Approximate values from a learned model for materials that may not exist (not calculations)

When F-43m BeTe(110) on Imma Zn2SnO4(001) [spinel (100)] is calculated with ML-r2SCAN+rVV10 with HSE06 band edges, the valence-band edge of BeTe above that of Zn2SnO4 is 2.48 eV.

We ran ML-r²SCAN on melt-quenched amorphous Zn21.6Ba16.9Si6.1Sr2.3O53.1 (remark: a learned potential made the glass) and found that its static relative permittivity εr is 13.2.

When Sr3GeO(010) covered by Cu(100) is calculated with ML-r2SCAN+rVV10 with HSE06 band edges (remark: this method failed a lab check), the electron barrier height is 0.93 eV.

We ran ML-r2SCAN with HSE06 band edges on a nitrogen vacancy in ZnN2 [P4_32_12] (in the growth that favours it most) (remark: further charges may be stable) and found that its formation energy with the Fermi level at midgap is 2.01 eV.

When the (011) surface of Ta3NiB3 [Cmcm] is calculated with ML-r²SCAN, the surface energy σ is 3.55 J/m^2.

We ran ML-r²SCAN on amorphous La35Si33Zr32 oxynitride with 22% N (remark: a learned potential made the glass) and found that its predicted band gap Eg including band-tail states is 3.13 eV.

We ran ML-r²SCAN on amorphous 63.5SiO₂–32.3MgO–4.2Y₂O₃ (mol%) (remark: a learned potential made the glass) and found that its static relative permittivity εr is 6.74.

When melt-quenched amorphous Ga44.4O33.3N22.2 is calculated with ML-r2SCAN+rVV10 (remark: a learned potential made the glass), the elastic modulus (E) is 132 GPa.

When the (10-10) face of GaZnDy [P6_3mc] is calculated with ML-r²SCAN, the workfunction is 3.36 eV.

When ZrBiRh [C2/m] is calculated with ML-r2SCAN+rVV10, the plasma energy is 2.46 eV.

We ran ML-r2SCAN+rVV10 on MgYbK2As2 [P-4m2] (temperature: 300) and found that its mean κ_lat at 300 K with no phonon–isotope scattering (r2SCAN phonon BTE) is 2.37 W/(m K).

We ran ML-r2SCAN+U on the (100) surface of BaY2S4 [Pm] and found that its surface energy σ is 0.67 J/m^2.

We ran ML-r²SCAN on Sr2RuHf [Cmcm] and found that its intrinsic resistivity at 300 K is 55 μΩ-cm.

We ran ML-r²SCAN on RuBaF6 [C2] (remark: without LO-TO splitting) and found that its highest phonon wavenumber at q = 0 (without LO–TO splitting) is 620 cm-1.

When a dilute Si solute in Au [Fm-3m] is calculated with ML-r²SCAN, the solution energy relative to the elemental solute is 0.98 eV.

When Sr and Sn on each other's sites in Sr3Sn4Sb [I4/mcm] (charge: 0) is calculated with ML-r²SCAN, the defect formation energy E_form of a closely spaced antisite pair is 1.68 eV.

When Si on Ga's site in GaNbO4 [C2/m] is calculated with ML-HSE (remark: further charges may be stable), the (+1/0) CTL above the VBM is 4.51 eV.

When the WB2/ZnS(001) metal-semiconductor junction is calculated with ML-r2SCAN with HSE06 band edges (remark: this method failed a lab check), the electron barrier height is 1.14 eV.

When Hf2MgN [Cmmm] is calculated with ML-r²SCAN, the predicted VBM–CBM gap is 0.00 eV.

We ran ML-HSE06+SOC on AlAs1−xSbx (x = 0.375)/Zn0.6875Mg0.3125Se0.625Te0.375, strained to AlP (001) (remark: this method failed a lab check) and found that its valence-band edge of AlAs0.625Sb0.375 above that of Zn0.6875Mg0.3125Se0.625Te0.375 is 0.72 eV.

We ran ML-r2SCAN, quasi-harmonic to first order on Hf8Si13 [I41/amd] and found that its direction-averaged linear expansion coefficient αL(300 K) computed with the r2SCAN functional is 8.7 ppm/°C.

We ran ML-HSE06+SOC on HgxCd1−xS (x = 0.5)/In0.6875Ga0.3125As0.5625P0.4375, strained to InP (001) (remark: this method failed a lab check) and found that its valence-band edge of Hg0.5Cd0.5S above that of In0.6875Ga0.3125As0.5625P0.4375 is -0.72 eV.

When Gd3NbO7(010) with a PrPt2(100) overlayer is calculated with ML-r2SCAN+rVV10 (remark: this method failed a lab check), the work of interfacial separation is 1.78 J/m^2.

When a carbon-on-nitrogen substitution in yttrium mononitride (YN) [Fm-3m] is calculated with ML-r2SCAN with HSE06 band edges (remark: further charges may be stable), the (+1/0) CTL above the VBM is 0.30 eV.